Machine-learning estimates, not calculations

formula  method  remark  work of separation [J/m²]
Pm-3m HoRh(110) on C2/c Ta2O5(110)  estimated r2SCAN+rVV10  this method failed a lab check: work of separation  2.17
P4/mbm Hf3Ge2(100) on Fm-3m NaF(100)  estimated r2SCAN+rVV10  this method failed a lab check: work of separation  0.96
Fd-3m LuIr2(110) on I4/m Hf5Te4(110)  estimated r2SCAN+rVV10  -  2.58
I4/mmm Pa (110) on I4̄2m Cu₂CdSnS₄ (001)  estimated r2SCAN+rVV10  this method failed a lab check: work of separation  3.24
Ru (0001) deposited on B-terminated aluminium diboride-structured ScB₂ (0001)  estimated r2SCAN+rVV10  this method has passed no lab check, and failed one on pairs that react  5.86
Fm-3m Pd(110) on F-43m ZnSe(110)  estimated r2SCAN+rVV10  this method failed a lab check: work of separation  1.98
Fm3̄m Cu (100) on R3̄c Ga₂O₃ (0001)  estimated r2SCAN+rVV10  this method failed a lab check: work of separation  1.4
P4₂/mnm CrO₂ (100) on P1̄ Mg₂V₂O₇ (001)  estimated r2SCAN+rVV10  this method failed a lab check: work of separation  1.17
P-31m PbSb2O6(11-20) on F-43m SiC(111)A  estimated r2SCAN+rVV10  -  3.87
I4/mmm Pa(101) on R-3c Al6Ge5(10-11)  estimated r2SCAN+rVV10  this method failed a lab check: work of separation  2.88
Pm3̄n Mo₃Ge (100) on P6₃/mmc Ru (0001)  estimated r2SCAN+rVV10  -  4.45
C2/m NbTe2(20-1) on Im-3m Ta(110)  estimated r2SCAN+rVV10  -  2.06
CoAl (110) deposited on V-terminated A15-structured V₃Si (111)  estimated r2SCAN+rVV10  this method has passed no lab check, and failed one on pairs that react  3.98
Im3̄m Cs (110) on P6₃/mmc LiO (112̄0)  estimated r2SCAN+rVV10  this method failed a lab check: work of separation  0.71
P6₃/mmc V₂AlC (0001) on I4/m Ti₅Se₄ (110)  estimated r2SCAN+rVV10  -  2.51
F4̄3m CuBr (110) on P4/nmm ThOTe (001)  estimated r2SCAN+rVV10  -  0.21
Fd-3m ScNi2(100) on P-43m Cu3TaS4(100)  estimated r2SCAN+rVV10  this method failed a lab check: work of separation  2.07
Fm3̄m TbN (100) on R3̄m BaGeF₆ (011̄2)  estimated r2SCAN+rVV10  -  0.87
Fm3̄m LaSb (100) on Fd3̄m Si (111)  estimated r2SCAN+rVV10  this method failed a lab check: work of separation  1.71
Pm-3m TiTc(111) on Fm-3m CaF2(111)  estimated r2SCAN+rVV10  this method failed a lab check: work of separation  0.69
Cu (001) deposited on rock salt-structured VC (001)  estimated r2SCAN+rVV10  this method has passed no lab check, and failed one on pairs that react  2.49
I4̄ Ni₃P (101) on R3̄ MgTiO₃ (0001)  estimated r2SCAN+rVV10  this method failed a lab check: work of separation  1.14
Fm3̄m Co₂FeAl (111) on Fm3̄m Ir (100)  estimated r2SCAN+rVV10  -  5.48
Fm-3m Ag(111) on P21/m ZrTe3(001)  estimated r2SCAN+rVV10  -  0.97
Cmc2₁ WP₂ (010) on Fm3̄m NbN (100)  estimated r2SCAN+rVV10  -  1.87
P6₃/mmc WB₂ (101̄2) on Cmc2₁ BaZnF₄ (110)  estimated r2SCAN+rVV10  this method failed a lab check: work of separation  1.31
Fm-3m K2PdCl6(110) on Fd-3m Ge(110)  estimated r2SCAN+rVV10  -  1.23
Fm3̄m HfN (100) on I4/mmm Rb₂HgO₂ (001)  estimated r2SCAN+rVV10  this method failed a lab check: work of separation  0.97
P4̄m2 AlInAs₂ (100) [zincblende (110)] on Fd3̄m Mg₂GeO₄ (110)  estimated r2SCAN+rVV10  -  2.29
P3₁21 BaZnO₂ (011̄2) on I4̄ ZnAl₂Te₄ (100)  estimated r2SCAN+rVV10  -  0.51
Cmcm HfGe₂ (010) on Cmc2₁ BaZnF₄ (110)  estimated r2SCAN+rVV10  this method failed a lab check: work of separation  1.35
P6₃/mmc AuSn (101̄1) on P3̄m1 La₂O₂S (0001)  estimated r2SCAN+rVV10  this method failed a lab check: work of separation  0.66